Task: estimate the ML-r²SCAN+rVV10 result for Ag(111) on top of rock salt-type LiF(110) (remark: this method failed a lab check).
Answer: ideal work of separation 0.47 J/m2

Q: What does ML-r²SCAN+rVV10 give for Tl(0001) on top of rock salt-type HfC(001) (remark: this method failed a lab check)?
A: The ideal work of separation is 1.13 J/m2.

Q: What does ML-r²SCAN+rVV10 give for Cr(110) on SnO2(100) (rutile structure) (remark: this method failed a lab check)?
A: The ideal work of separation is 3.60 J/m2.

Q: What does ML-r²SCAN+rVV10 give for Cu3Au(111) on top of wolframite-type MgWO4(010) (remark: this method failed a lab check)?
A: The ideal work of separation is 0.62 J/m2.

Q: What does ML-r²SCAN+rVV10 give for Rh(001) on top of Ta-terminated TaN(10−12) (tungsten carbide type) (remark: this method failed a lab check)?
A: The ideal work of separation is 5.46 J/m2.

Q: What does ML-r²SCAN+rVV10 give for Ir(001) on top of N-terminated ε-Fe2N-type Ta2N(11−21) (remark: this method failed a lab check)?
A: The ideal work of separation is 3.97 J/m2.

Task: estimate the ML-r²SCAN+rVV10 result for CuPd(110) on top of Nb-terminated aluminium diboride-type NbB2(0001) (remark: this method failed a lab check).
Answer: ideal work of separation 4.78 J/m2

Q: What does ML-r²SCAN+rVV10 give for Ni(001) on top of fluorite-type CaF2(111) (remark: this method failed a lab check)?
A: The ideal work of separation is 0.60 J/m2.

Task: estimate the ML-r²SCAN+rVV10 result for Co(0001) on top of B-terminated CuAl2-type Ta2B(001) (remark: this method failed a lab check).
Answer: ideal work of separation 4.74 J/m2

Task: estimate the ML-r²SCAN+rVV10 result for CuAu(101) on top of TiO2-terminated cubic perovskite-type SrTiO3(001) (remark: this method failed a lab check).
Answer: ideal work of separation 1.01 J/m2

Q: What does ML-r²SCAN+rVV10 give for Ti(0001) on top of Si-terminated FeSi-type CoSi(111) (remark: this method failed a lab check)?
A: The ideal work of separation is 4.84 J/m2.

Task: estimate the ML-r²SCAN+rVV10 result for CoAl(110) on top of V-terminated 211 MAX-type V2AlC(0001) (remark: this method failed a lab check).
Answer: ideal work of separation 4.99 J/m2

Task: estimate the ML-r²SCAN+rVV10 result for Ti(0001) on top of rock salt-type LiCl(110) (remark: this method failed a lab check).
Answer: ideal work of separation 0.97 J/m2

Task: estimate the ML-r²SCAN+rVV10 result for Rh(001) on top of rock salt-type HfC(110) (remark: this method failed a lab check).
Answer: ideal work of separation 5.24 J/m2

Q: What does ML-r²SCAN+rVV10 give for Co(0001) on TiO2(110) (rutile structure) (remark: this method failed a lab check)?
A: The ideal work of separation is 1.41 J/m2.

Q: What does ML-r²SCAN+rVV10 give for V(110) on top of MnP-type IrSi(011) (remark: this method failed a lab check)?
A: The ideal work of separation is 4.67 J/m2.

Q: What does ML-r²SCAN+rVV10 give for AgMg(110) on top of rock salt-type NbC(110) (remark: this method failed a lab check)?
A: The ideal work of separation is 2.74 J/m2.

Q: What does ML-r²SCAN+rVV10 give for Cu(001) on top of α-MoB-type MoB(110) (remark: this method failed a lab check)?
A: The ideal work of separation is 3.42 J/m2.

Q: What does ML-r²SCAN+rVV10 give for Cu(111) on top of MoSi-terminated W5Si3-type Mo5Si3(110) (remark: this method failed a lab check)?
A: The ideal work of separation is 3.62 J/m2.

Task: estimate the ML-r²SCAN+rVV10 result for K(110) on SnO2(100) (rutile structure) (remark: this method failed a lab check).
Answer: ideal work of separation 1.31 J/m2

Q: What does ML-r²SCAN+rVV10 give for W(110) on top of ZrO2(210) (polar orthorhombic hafnia type) (remark: this method failed a lab check)?
A: The ideal work of separation is 1.71 J/m2.

Q: What does ML-r²SCAN+rVV10 give for Na(110) on top of Ti-terminated orthorhombic perovskite-type CaTiO3(010) (remark: this method failed a lab check)?
A: The ideal work of separation is 1.08 J/m2.

Task: estimate the ML-r²SCAN+rVV10 result for Al3Sc(111) on top of tungsten carbide-type MoC(10−11) (remark: this method failed a lab check).
Answer: ideal work of separation 3.19 J/m2

Q: What does ML-r²SCAN+rVV10 give for Ta(110) on top of anti-anatase-type Mo2N(101) (remark: this method failed a lab check)?
A: The ideal work of separation is 4.91 J/m2.

Q: What does ML-r²SCAN+rVV10 give for Os(0001) on top of scheelite-type LiYF4(101) (remark: this method failed a lab check)?
A: The ideal work of separation is 0.53 J/m2.

Q: What does ML-r²SCAN+rVV10 give for Pd(111) on TiAl-ended Ti3AlC(111) (antiperovskite structure) (remark: this method failed a lab check)?
A: The ideal work of separation is 5.51 J/m2.

Task: estimate the ML-r²SCAN+rVV10 result for W(110) on top of ZrO2(001) (tetragonal zirconia type) (remark: this method failed a lab check).
Answer: ideal work of separation 2.17 J/m2

Q: What does ML-r²SCAN+rVV10 give for Tl(0001) on Ta3N5(011) (pseudobrookite structure) (remark: this method failed a lab check)?
A: The ideal work of separation is 0.68 J/m2.

Q: What does ML-r²SCAN+rVV10 give for Ni(001) on top of FeB-type TiB(101) (remark: this method failed a lab check)?
A: The ideal work of separation is 4.67 J/m2.

Q: What does ML-r²SCAN+rVV10 give for In(101) on top of molybdite-type MoO3(100) (remark: this method failed a lab check)?
A: The ideal work of separation is 0.72 J/m2.

Task: estimate the ML-r²SCAN+rVV10 result for Co(0001) on top of B-terminated aluminium diboride-type AlB2(0001) (remark: this method failed a lab check).
Answer: ideal work of separation 4.15 J/m2

Q: What does ML-r²SCAN+rVV10 give for Hf(0001) on MgO(001) (rock salt structure) (remark: this method failed a lab check)?
A: The ideal work of separation is 1.05 J/m2.